# Estimates from a network trained on simulations for known or invented materials

[ML-r2SCAN] a-SiO2-Al2O3-Y2O3 (molar ratio 64.9:27:8.1) (remark: a learned potential made the glass): form. energy = -3.10 eV per atom
[ML-r²SCAN+rVV10 with HSE06 band edges] Pm-3m PrHg(100) on P21/c LaVO4(001), fit 3 (remark: this method failed a lab check; 4f levels left out): Φ_Bn = 0.55 eV